Values estimated by a neural network (not calculations)

CaMgPt2Al2 (P-3m1)
functional: ML-DFT-r2SCAN
bulk modulus B_0: 86 GPa

Br1 Cr2 I1 O8 Sr4 (P-1, #2)
functional: ML-r2SCAN+U
hole effective mass: 13 m0

SiSe2 (Ibam), N on Se's site
functional: ML-r2SCAN+rVV10 with HSE06 band edges
remark: further charges may be stable
acceptor ionization energy (0/-): 1.0 eV

AuIn2(111)–ML bismuth oxybromide interface
functional: ML-r2SCAN+rVV10 with HSE06 band edges
remark: this method failed a lab check
E_c − E_F at the interface: -0.4 eV

junction between In0.125Al0.5625Ga0.3125N and InGaN (37.5% In) (substrate: ZnO(0001))
functional: ML-HSE06 + spin-orbit coupling
remark: this method failed a lab check
electron barrier from In0.125Al0.5625Ga0.3125N into In0.375Ga0.625N: -1.2 eV

junction between AlAsP (12.5% P) and aluminum arsenide (substrate: GaAs0.9375P0.0625(110))
functional: ML-HSE06 + spin-orbit coupling
remark: this method failed a lab check
electron barrier from AlAs0.875P0.125 into AlAs: 0.0 eV

cobalt disilicide (111)–ML α-In2Se3 (tetrahedral indium down) interface
functional: ML-r2SCAN+rVV10
ideal work of separation (unrelaxed): 0.3 J/m^2

stannite-type Cu2CdSnTe4(001)/calcium bromide (101) [Pnma], lattice match 3
functional: ML-r2SCAN+rVV10
remark: this method failed a lab check
work of separation W_sep: 0.2 J/m^2

BeV3Ga4HgCl4 (C2/m)
functional: ML-r2SCAN+U+rVV10
E_form: -0.7 eV/atom

IrSnH (P-4)
functional: ML-DFT-r2SCAN
intraband plasma frequency: 2.7 eV

junction between In0.5625Al0.4375As0.0625P0.9375 and gallium phosphide (substrate: Al0.375Ga0.625P(001))
functional: ML-HSE06 + spin-orbit coupling
remark: this method failed a lab check
hole barrier from In0.5625Al0.4375As0.0625P0.9375 into GaP: 0.0 eV

Au3 Ge1 Sc1 Y1 (P2/m, #10)
functional: ML-r2SCAN+rVV10
estimated E_g: 0.0 eV

Mg1 O3 Zr1 (R3c, #161), (11-20)-oriented surface
functional: an ML model of the study of adsorption in HSE06 (starting from r2SCAN's structures)
E_ads of CO (HSE06): -0.6 eV

β-Al1.25Ga0.75O3/β-In0.25Ga1.75O3 on β-Al1.25In0.5Ga0.25O3(001)
functional: an ML model of a dielectric-dependent hybrid + spin-orbit coupling
remark: this method failed a lab check
hole barrier from β-Al1.25Ga0.75O3 into β-In0.25Ga1.75O3: -0.2 eV

amorphous Hf51Y49 oxide
functional: ML-r2SCAN+rVV10
remark: a learned potential made the glass
volumetric mass density: 7.4 g cm⁻³

melt-quenched amorphous gallium calcium oxynitride (Ca/(Ga+Ca) = 0.05, N/(N+O) = 0.46)
functional: ML-r2SCAN+rVV10
remark: a learned potential made the glass
volumetric mass density: 5.2 g cm⁻³

junction between In0.5Ga0.5As0.9375Sb0.0625 and gallium arsenide (substrate: InP(001))
functional: ML-HSE06 + spin-orbit coupling
remark: this method failed a lab check
electron barrier from In0.5Ga0.5As0.9375Sb0.0625 into GaAs: 0.2 eV

Ba2 Co1 O6 Pt1 (I4/mmm, #139)
functional: ML-DFT-HSE06
estimated E_g: 0.0 eV

O4 Se1 Te1 (Ima2, #46)
functional: ML-DD-r2SCANH with spin-orbit coupling
estimated E_g: 5.0 eV

Ag2 Al8 As1 (Pmma, #51)
functional: ML-DFT-r2SCAN
bulk modulus B_0: 89 GPa

Mg1 O3 Ti1 (R-3, #148), Al_Mg
functional: ML-r2SCAN with HSE06 band edges
remark: further charges may be stable
trap level E_t − E_v (+/0): 4.3 eV

In0.5Al0.125Ga0.375As0.6875P0.3125/GaP0.625Sb0.375 on InP(110)
functional: ML-HSE06 + spin-orbit coupling
remark: this method failed a lab check
hole barrier from In0.5Al0.125Ga0.375As0.6875P0.3125 into GaP0.625Sb0.375: -0.4 eV

Cu1 La2 Ru2 (Immm, #71), (100)-oriented surface
functional: ML-DFT-r2SCAN
vacuum work function: 2.6 eV

amorphous As29Ga12Se35Te24
functional: ML-r2SCAN with HSE06's shift
remark: a learned potential made the glass; this method failed a lab check
estimated E_g (Tauc): 1.0 eV

Mg6 Se11 Te1 Zn4 (P2/m, #10)
functional: ML-r2SCAN+rVV10
α_V/3 at 300 K: 11 ppm/K

ordered Mg0.25Hg0.75Te (P-43m, #215), Li_Hg
functional: ML-r2SCAN+rVV10 with HSE06 band edges
remark: further charges may be stable
acceptor ionization energy (0/-): 0.0 eV

amorphous Hf54La46 oxynitride with 50% N
functional: ML-r2SCAN with HSE06's shift
remark: a learned potential made the glass; this method failed a lab check
estimated E_g (Tauc): 3.1 eV

As4 Au3 (I-42d, #122)
functional: ML-DFT-r2SCAN
bulk modulus B_0: 72 GPa

Ba2Ir2Zn (Immm), (001) surface
functional: ML-DFT-r2SCAN
surface energy per unit area: 0.4 J/m^2

Cs2 Cu1 F5 (P-31c, #163)
functional: ML-DFT-r2SCAN
ε_s: 6.5

Fe2 Rh3 Tb1 (Cmmm, #65), (111)-oriented surface
functional: an ML model of the study of adsorption in HSE06 (starting from r2SCAN's structures)
E_ad of H using HSE06: -0.9 eV

RbAl(SeO4)2 (P-3)
functional: ML-DFT-r2SCAN
E_form: -1.5 eV/atom